Surrogate-model predictions for materials that may not exist (not first-principles results)

Q: What does ML-r2SCAN give for Al and Si on each other's sites in Eu6YAlSi4 (Pnma) (charge: 0)?
A: The energy to exchange two nearby atoms is 0.36 eV.

Q: What does ML-r2SCAN give for the Ir_U + U_Ir antisite pair in UIr2Ge2 (P4/nmm) (charge: 0)?
A: The energy to exchange two nearby atoms is 3.77 eV.

Task: estimate the ML-r²SCAN+rVV10 result for the Hf_Ce + Ce_Hf antisite pair in Ce6Hf2ZnSi10Bi (P63/mcm) (charge: 0).
Answer: energy to exchange two nearby atoms 1.48 eV

Q: What does ML-r²SCAN+rVV10 give for the Ge_Se + Se_Ge antisite pair in germanium diselenide (Pbca) (charge: 0)?
A: The energy to exchange two nearby atoms is 2.52 eV.

Q: What does ML-r2SCAN give for the Ni_Sn + Sn_Ni antisite pair in WNi4Sn (F-43m) (charge: 0)?
A: The energy to exchange two nearby atoms is 0.80 eV.

Q: What does ML-r2SCAN give for the Ge_La + La_Ge antisite pair in La7Ge3 (P63mc) (charge: 0)?
A: The energy to exchange two nearby atoms is 2.81 eV.

Task: estimate the ML-r²SCAN+U result for Sr and La on each other's sites in Sr2LaTi3O9 (Cmmm) (charge: 0).
Answer: energy to exchange two nearby atoms -0.03 eV

Q: What does ML-r2SCAN give for the In_Ac + Ac_In antisite pair in AcIn2O4Cl (P4/mmm) (charge: 0)?
A: The energy to exchange two nearby atoms is 2.29 eV.

Task: estimate the ML-r2SCAN result for Ru and Ca on each other's sites in Ca27RuC26Se9 (P3m1) (charge: 0).
Answer: energy to exchange two nearby atoms 4.01 eV

Q: What does ML-r2SCAN give for the In_Cu + Cu_In antisite pair in Nb12In17Cu9Ru2 (I4/mmm) (charge: 0)?
A: The energy to exchange two nearby atoms is 0.71 eV.

Task: estimate the ML-r2SCAN result for the Pt_Mo + Mo_Pt antisite pair in Mo3Pt (Pm-3n) (charge: 0).
Answer: energy to exchange two nearby atoms 0.77 eV

Q: What does ML-r²SCAN+U give for the O_N + N_O antisite pair in nickel dinitrate (R-3) (charge: 0)?
A: The energy to exchange two nearby atoms is 4.56 eV.

Q: What does ML-r2SCAN give for the Gd_Mg + Mg_Gd antisite pair in GdMg2 (Fd-3m) (charge: 0)?
A: The energy to exchange two nearby atoms is 0.99 eV.

Task: estimate the ML-r2SCAN result for Cu and Te on each other's sites in Sc5Cu2Te (I4/mcm) (charge: 0).
Answer: energy to exchange two nearby atoms 1.19 eV

Q: What does ML-r2SCAN give for one praseodymium and one cobalt atom with their lattice sites swapped in CoIn5Pr (P4/mmm) (charge: 0)?
A: The energy to exchange two nearby atoms is 2.85 eV.

Task: estimate the ML-r2SCAN result for Eu and Ti on each other's sites in Eu5Ti3S12 (P-62m) (charge: 0).
Answer: energy to exchange two nearby atoms 1.99 eV

Task: estimate the ML-r2SCAN result for Bi and S on each other's sites in KBiO(SO4) (P-1) (charge: 0).
Answer: energy to exchange two nearby atoms 3.20 eV

Task: estimate the ML-r2SCAN result for the Si_O + O_Si antisite pair in Ca2LaO4Si4 (Immm) (charge: 0).
Answer: energy to exchange two nearby atoms 3.65 eV

Q: What does ML-r2SCAN give for the Ag_Al + Al_Ag antisite pair in Sr3Ag2Al9 (Immm) (charge: 0)?
A: The energy to exchange two nearby atoms is 0.05 eV.

Task: estimate the ML-r2SCAN result for Si and Sr on each other's sites in SrSiO3 (Pnma) (charge: 0).
Answer: energy to exchange two nearby atoms 6.96 eV

Task: estimate the ML-r2SCAN result for the Nb_Ba + Ba_Nb antisite pair in BaNb2O4 (Pbcm) (charge: 0).
Answer: energy to exchange two nearby atoms 8.15 eV

Q: What does ML-r2SCAN give for the B_Ir + Ir_B antisite pair in VZnB4Ir4Pt3 (P-62m) (charge: 0)?
A: The energy to exchange two nearby atoms is 2.53 eV.

Q: What does ML-r2SCAN give for the Sr_Ga + Ga_Sr antisite pair in SrGa2As2 (P-421m) (charge: 0)?
A: The energy to exchange two nearby atoms is 2.92 eV.

Q: What does ML-r2SCAN give for the Hf_Mg + Mg_Hf antisite pair in MgHfS3 (Pnma) (charge: 0)?
A: The energy to exchange two nearby atoms is 1.03 eV.